Predictions of a model fitted to DFT

We ran ML-HSE06+SOC on the Ga₀.₅₆₂₅In₀.₄₃₇₅As/In₀.₆₈₇₅Al₀.₃₁₂₅As₀.₁₈₇₅Sb₀.₈₁₂₅ interface, strained to InAs (001) (remark: this method failed a lab check) and found that its band offset CBM(In₀.₆₈₇₅Al₀.₃₁₂₅As₀.₁₈₇₅Sb₀.₈₁₂₅) − CBM(In₀.₄₃₇₅Ga₀.₅₆₂₅As) is 0.83 eV. We ran ML-HSE06+SOC on the In₀.₇₅Ga₀.₂₅As₀.₄₃₇₅P₀.₅₆₂₅/In₀.₆₂₅Ga₀.₃₇₅As₀.₈₁₂₅Sb₀.₁₈₇₅ interface, strained to InP (001) (remark: this method failed a lab check) and found that its band offset CBM(In₀.₆₂₅Ga₀.₃₇₅As₀.₈₁₂₅Sb₀.₁₈₇₅) − CBM(In₀.₇₅Ga₀.₂₅As₀.₄₃₇₅P₀.₅₆₂₅) is -0.19 eV. We ran ML-HSE06+SOC on the Al₀.₆₂₅In₀.₃₇₅P/GaP₀.₅As₀.₅ interface, strained to Al₀.₁₂₅Ga₀.₈₇₅As (110) (remark: this method failed a lab check) and found that its band offset CBM(GaAs₀.₅P₀.₅) − CBM(In₀.₃₇₅Al₀.₆₂₅P) is 0.09 eV. We ran ML-HSE06+SOC on the Ga₀.₁₂₅In₀.₈₇₅As/Mg₀.₆₈₇₅Hg₀.₃₁₂₅S interface, strained to GaAs (001) (remark: this method failed a lab check) and found that its band offset CBM(Hg₀.₃₁₂₅Mg₀.₆₈₇₅S) − CBM(In₀.₈₇₅Ga₀.₁₂₅As) is 0.36 eV. We ran ML-HSE06+SOC on the Ga₀.₂₅In₀.₇₅As/In₀.₆₈₇₅Al₀.₃₁₂₅As₀.₇₅Sb₀.₂₅ interface, strained to GaAs (110) (remark: this method failed a lab check) and found that its band offset CBM(In₀.₆₈₇₅Al₀.₃₁₂₅As₀.₇₅Sb₀.₂₅) − CBM(In₀.₇₅Ga₀.₂₅As) is 0.23 eV. When In0.5Al0.375Ga0.125As/In0.5625Al0.4375As0.4375P0.5625 on InP(001) is calculated with ML-HSE06+SOC (remark: this method failed a lab check), the band offset CBM(In₀.₅₆₂₅Al₀.₄₃₇₅As₀.₄₃₇₅P₀.₅₆₂₅) − CBM(In₀.₅Al₀.₃₇₅Ga₀.₁₂₅As) is 0.31 eV. We ran ML-HSE06+SOC on In0.5Ga0.5As/Al0.5625Ga0.4375As on InP(001) (remark: this method failed a lab check) and found that its band offset CBM(Al₀.₅₆₂₅Ga₀.₄₃₇₅As) − CBM(In₀.₅Ga₀.₅As) is 0.72 eV. When In0.0625Al0.1875Ga0.75As/GaAs0.5625P0.4375 on InAs(110) is calculated with ML-HSE06+SOC (remark: this method failed a lab check), the band offset CBM(GaAs₀.₅₆₂₅P₀.₄₃₇₅) − CBM(In₀.₀₆₂₅Al₀.₁₈₇₅Ga₀.₇₅As) is 0.05 eV. We ran ML-HSE06+SOC on the Sn/GaAs interface, strained to AlP (001) (remark: this method failed a lab check) and found that its band offset CBM(GaAs) − CBM(Sn) is 0.37 eV. We ran ML-HSE06+SOC on the InP/Cd₀.₁₂₅Mg₀.₈₇₅Se₀.₉₃₇₅Te₀.₀₆₂₅ interface, strained to InP (110) (remark: this method failed a lab check) and found that its band offset CBM(Cd₀.₁₂₅Mg₀.₈₇₅Se₀.₉₃₇₅Te₀.₀₆₂₅) − CBM(InP) is 0.61 eV. We ran ML-HSE06+SOC on the Al₀.₈₁₂₅In₀.₁₈₇₅As/GaP₀.₅₆₂₅As₀.₄₃₇₅ interface, strained to GaAs (001) (remark: this method failed a lab check) and found that its band offset CBM(GaAs₀.₄₃₇₅P₀.₅₆₂₅) − CBM(In₀.₁₈₇₅Al₀.₈₁₂₅As) is 0.10 eV. We ran ML-HSE06+SOC on the In₀.₆₈₇₅Ga₀.₃₁₂₅As₀.₁₈₇₅Sb₀.₈₁₂₅/GaP₀.₃₇₅As₀.₆₂₅ interface, strained to GaAs (001) (remark: this method failed a lab check) and found that its band offset CBM(GaAs₀.₆₂₅P₀.₃₇₅) − CBM(In₀.₆₈₇₅Ga₀.₃₁₂₅As₀.₁₈₇₅Sb₀.₈₁₂₅) is 0.49 eV. When the Al₀.₈₁₂₅In₀.₁₈₇₅P/Hg₀.₁₈₇₅Zn₀.₅Mg₀.₃₁₂₅S interface, strained to GaAs (001) is calculated with ML-HSE06+SOC (remark: this method failed a lab check), the band offset CBM(Hg₀.₁₈₇₅Zn₀.₅Mg₀.₃₁₂₅S) − CBM(In₀.₁₈₇₅Al₀.₈₁₂₅P) is -0.14 eV. We ran ML-HSE06+SOC on the In₀.₅Al₀.₁₂₅Ga₀.₃₇₅Sb/InSb₀.₅P₀.₅ interface, strained to GaSb (110) (remark: this method failed a lab check) and found that its band offset CBM(InP₀.₅Sb₀.₅) − CBM(In₀.₅Al₀.₁₂₅Ga₀.₃₇₅Sb) is -0.43 eV. We ran ML-HSE06+SOC on the Al₀.₁₈₇₅Ga₀.₈₁₂₅As₀.₆₂₅P₀.₃₇₅/Zn₀.₆₂₅Hg₀.₃₇₅S interface, strained to GaAs₀.₈₁₂₅Sb₀.₁₈₇₅ (110) (remark: this method failed a lab check) and found that its band offset CBM(Hg₀.₃₇₅Zn₀.₆₂₅S) − CBM(Al₀.₁₈₇₅Ga₀.₈₁₂₅As₀.₆₂₅P₀.₃₇₅) is -0.74 eV. We ran ML-HSE06+SOC on the GaSb₀.₆₈₇₅As₀.₃₁₂₅/Al₀.₁₈₇₅In₀.₈₁₂₅As interface, strained to InP (001) (remark: this method failed a lab check) and found that its band offset CBM(In₀.₈₁₂₅Al₀.₁₈₇₅As) − CBM(GaAs₀.₃₁₂₅Sb₀.₆₈₇₅) is -0.49 eV. We ran ML-HSE06+SOC on the InP₀.₁₂₅As₀.₈₇₅/InP interface, strained to InAs (110) (remark: this method failed a lab check) and found that its band offset CBM(InP) − CBM(InAs₀.₈₇₅P₀.₁₂₅) is 0.25 eV. When Hg0.25Mg0.75Se0.75Te0.25/MgSe0.4375Te0.5625 on GaSb(001) is calculated with ML-HSE06+SOC (remark: this method failed a lab check), the band offset CBM(MgSe₀.₄₃₇₅Te₀.₅₆₂₅) − CBM(Hg₀.₂₅Mg₀.₇₅Se₀.₇₅Te₀.₂₅) is 1.02 eV. When the Ga₀.₈₇₅In₀.₁₂₅Sb/GaSb₀.₄₃₇₅As₀.₅₆₂₅ interface, strained to ZnTe (001) is calculated with ML-HSE06+SOC (remark: this method failed a lab check), the band offset CBM(GaAs₀.₅₆₂₅Sb₀.₄₃₇₅) − CBM(In₀.₁₂₅Ga₀.₈₇₅Sb) is -0.38 eV. We ran ML-HSE06+SOC on the Zn₀.₉₃₇₅Mg₀.₀₆₂₅S₀.₂₅Te₀.₇₅/In₀.₃₇₅Ga₀.₆₂₅As₀.₈₁₂₅Sb₀.₁₈₇₅ interface, strained to InP (001) (remark: this method failed a lab check) and found that its band offset CBM(In₀.₃₇₅Ga₀.₆₂₅As₀.₈₁₂₅Sb₀.₁₈₇₅) − CBM(Zn₀.₉₃₇₅Mg₀.₀₆₂₅S₀.₂₅Te₀.₇₅) is -0.93 eV. We ran ML-HSE06+SOC on the GaP₀.₂₅As₀.₇₅/In₀.₃₁₂₅Ga₀.₆₈₇₅As₀.₂₅P₀.₇₅ interface, strained to GaAs (001) (remark: this method failed a lab check) and found that its band offset CBM(In₀.₃₁₂₅Ga₀.₆₈₇₅As₀.₂₅P₀.₇₅) − CBM(GaAs₀.₇₅P₀.₂₅) is 0.00 eV. We ran ML-HSE06+SOC on CdTe/CdSe0.375Te0.625 on Zn0.375Cd0.625Te(001) (remark: this method failed a lab check) and found that its band offset CBM(CdSe₀.₃₇₅Te₀.₆₂₅) − CBM(CdTe) is -0.34 eV. When the Ge₀.₉₆₈₇₅Si₀.₀₃₁₂₅/Ge₀.₂₅Si₀.₇₅ interface, strained to In₀.₃₇₅Al₀.₆₂₅As (001) is calculated with ML-HSE06+SOC (remark: this method failed a lab check), the band offset CBM(Si₀.₇₅Ge₀.₂₅) − CBM(Si₀.₀₃₁₂₅Ge₀.₉₆₈₇₅) is -0.39 eV. When the Ga₀.₆₈₇₅In₀.₃₁₂₅As/GaSb₀.₄₃₇₅P₀.₅₆₂₅ interface, strained to GaAs (001) is calculated with ML-HSE06+SOC (remark: this method failed a lab check), the band offset CBM(GaP₀.₅₆₂₅Sb₀.₄₃₇₅) − CBM(In₀.₃₁₂₅Ga₀.₆₈₇₅As) is 0.65 eV. When Al0.3125Ga0.6875As/In0.1875Al0.8125P on GaAs(110) is calculated with ML-HSE06+SOC (remark: this method failed a lab check), the band offset CBM(In₀.₁₈₇₅Al₀.₈₁₂₅P) − CBM(Al₀.₃₁₂₅Ga₀.₆₈₇₅As) is -0.28 eV. When the Ga₀.₈₇₅Al₀.₁₂₅As/Ga₀.₃₁₂₅In₀.₆₈₇₅P interface, strained to AlAs (110) is calculated with ML-HSE06+SOC (remark: this method failed a lab check), the band offset CBM(In₀.₆₈₇₅Ga₀.₃₁₂₅P) − CBM(Al₀.₁₂₅Ga₀.₈₇₅As) is -0.04 eV. When the GaSb₀.₄₃₇₅As₀.₅₆₂₅/In₀.₇₅Al₀.₂₅As₀.₂₅P₀.₇₅ interface, strained to GaAs₀.₅Sb₀.₅ (110) is calculated with ML-HSE06+SOC (remark: this method failed a lab check), the band offset CBM(In₀.₇₅Al₀.₂₅As₀.₂₅P₀.₇₅) − CBM(GaAs₀.₅₆₂₅Sb₀.₄₃₇₅) is 0.07 eV. When In0.75Al0.25P/In0.375Ga0.625As on InP(001) is calculated with ML-HSE06+SOC (remark: this method failed a lab check), the band offset CBM(In₀.₃₇₅Ga₀.₆₂₅As) − CBM(In₀.₇₅Al₀.₂₅P) is -0.63 eV. When the Ge₀.₇₈₁₂₅Si₀.₂₁₈₇₅/Ge₀.₄₃₇₅Si₀.₅₆₂₅ interface, strained to Ge (110) is calculated with ML-HSE06+SOC (remark: this method failed a lab check), the band offset CBM(Si₀.₅₆₂₅Ge₀.₄₃₇₅) − CBM(Si₀.₂₁₈₇₅Ge₀.₇₈₁₂₅) is -0.18 eV. We ran ML-HSE06+SOC on the Hg₀.₁₂₅Cd₀.₈₁₂₅Mg₀.₀₆₂₅S/MgTe interface, strained to InSb (110) (remark: this method failed a lab check) and found that its band offset CBM(MgTe) − CBM(Hg₀.₁₂₅Cd₀.₈₁₂₅Mg₀.₀₆₂₅S) is 1.72 eV. We ran ML-HSE06+SOC on the Ga₀.₀₆₂₅Al₀.₉₃₇₅As/In₀.₃₁₂₅Al₀.₆₈₇₅As₀.₉₃₇₅P₀.₀₆₂₅ interface, strained to GaAs (001) (remark: this method failed a lab check) and found that its band offset CBM(In₀.₃₁₂₅Al₀.₆₈₇₅As₀.₉₃₇₅P₀.₀₆₂₅) − CBM(Al₀.₉₃₇₅Ga₀.₀₆₂₅As) is 0.05 eV. When the Ga₀.₄₃₇₅Al₀.₅₆₂₅As/In₀.₅Ga₀.₅As₀.₁₂₅P₀.₈₇₅ interface, strained to InP (001) is calculated with ML-HSE06+SOC (remark: this method failed a lab check), the band offset CBM(In₀.₅Ga₀.₅As₀.₁₂₅P₀.₈₇₅) − CBM(Al₀.₅₆₂₅Ga₀.₄₃₇₅As) is -0.29 eV.